Surrogate-model predictions

Task: estimate the surrogate HSE result for Cl on C's site next to F on C's site in 4H-SiC (space group P63mc).
Answer: binding energy Eb (energy released on pairing) for Cl(C)⁰ + F(C)⁺¹ → (Cl(C)–F(C))⁺¹ 1.51 eV

Task: estimate the estimated HSE result for the complex formed by a phosphorus substitutional and the cobalt interstitial (P(C)–Coᵢ) in cubic diamond (carbon).
Answer: binding energy Eb (energy released on pairing) for P(C)⁰ + Coᵢ⁻¹ → (P(C)–Coᵢ)⁻¹ 1.82 eV